crystal, space group, system, theory, close anti-site pair energy [eV]
SnZn3Rh4, R-3m, "tin–zinc anti-site defect pair, charge: 0", ML-r2SCAN meta-GGA, 0.30
Ir2Sr2Si, R3m, "iridium–silicon anti-site defect pair, charge: 0", ML-r2SCAN meta-GGA, 1.94
YBS3, Ama2, "boron–yttrium anti-site defect pair, charge: 0", ML-r2SCAN+rVV10, 3.05
AgSCN (silver(I) thiocyanate), R3m, "nitrogen–sulfur anti-site defect pair, charge: 0", ML-r2SCAN meta-GGA, 1.08
Sc3Cu3Al4, I-43d, "Al and Cu on each other's sites, charge: 0", ML-r2SCAN+rVV10, 0.93
TiTe2, P21/m, "Ti and Te on each other's sites, charge: 0", ML-r2SCAN+rVV10, 4.04
ordered Mg0.5Zn0.5Se, I-42d, "magnesium–zinc anti-site defect pair, charge: 0", ML-r2SCAN meta-GGA, 0.01
CuCrZrYbSb, F-43m, "antimony–zirconium anti-site defect pair, charge: 0", ML-r2SCAN meta-GGA, 2.05
ordered BeS0.125Se0.875, F-43m, "sulfur–beryllium anti-site defect pair, charge: 0", ML-r2SCAN meta-GGA, 7.92
HgNa2SiO4, I-4, "mercury–sodium anti-site defect pair, charge: 0", ML-r2SCAN meta-GGA, 0.65
CoZnPdF6, P-31c, "Co and Zn on each other's sites, charge: 0", ML-r2SCAN meta-GGA, 0.35
Nd4PdSn3Te8, R-3m, "Pd and Sn on each other's sites, charge: 0", ML-r2SCAN+rVV10, 1.22
Cu2Mn5ScLuO12, P-1, "scandium–copper anti-site defect pair, charge: 0", ML-r2SCAN+U, 0.67
Al3MnTa2, P63/mmc, "aluminum–manganese anti-site defect pair, charge: 0", ML-r2SCAN meta-GGA, 0.60
Ca5Mn2Ge10Pd3Pt6, P4mm, "Pt and Mn on each other's sites, charge: 0", ML-r2SCAN meta-GGA, 0.26
In6Ca5Sb7P3, Fdd2, "antimony–indium anti-site defect pair, charge: 0", ML-r2SCAN+rVV10, 1.35
C8H18N3OP, P-1, "phosphorus–hydrogen anti-site defect pair, charge: 0", ML-r2SCAN meta-GGA, 2.20
TlHg5Ca6, Immm, "mercury–calcium anti-site defect pair, charge: 0", ML-r2SCAN meta-GGA, 1.29
Os3Ni5Gd2Ba6O24, P-6m2, "osmium–barium anti-site defect pair, charge: 0", ML-r2SCAN+U, 5.46
C11H10N2O3, P21/m, "hydrogen–nitrogen anti-site defect pair, charge: 0", ML-r2SCAN meta-GGA, 1.12
Na4CaPd15, P4/mmm, "Pd and Ca on each other's sites, charge: 0", ML-r2SCAN meta-GGA, 0.59
AlCu3O6, Cmmm, "copper–aluminum anti-site defect pair, charge: 0", ML-r2SCAN meta-GGA, 0.28
SnCu2Te3, Imm2, "copper–tin anti-site defect pair, charge: 0", ML-r2SCAN+rVV10, 1.06
CuSrSb, P63/mmc, "copper–antimony anti-site defect pair, charge: 0", ML-r2SCAN+rVV10, 2.75
MgSiO3, C2/c, "Si and Mg on each other's sites, charge: 0", ML-r2SCAN meta-GGA, 3.70
AuSr2Te, Cmcm, "gold–tellurium anti-site defect pair, charge: 0", ML-r2SCAN meta-GGA, 1.09
Al7In5N7, Cm, "aluminum–indium anti-site defect pair, charge: 0", ML-r2SCAN meta-GGA, 2.10
SiTe2 (silicon ditelluride), Fdd2, "tellurium–silicon anti-site defect pair, charge: 0", ML-r2SCAN meta-GGA, 2.62
TlCTeO5, Pbca, "thallium–tellurium anti-site defect pair, charge: 0", ML-r2SCAN meta-GGA, 1.47
AlPdFe2, Fm-3m, "aluminum–palladium anti-site defect pair, charge: 0", ML-r2SCAN meta-GGA, 0.43
CoSbS (cobalt antimony sulfide), P213, "cobalt–antimony anti-site defect pair, charge: 0", ML-r2SCAN meta-GGA, 5.05
ordered Si0.5Ge0.5, F-43m, "germanium–silicon anti-site defect pair, charge: 0", ML-r2SCAN meta-GGA, -0.02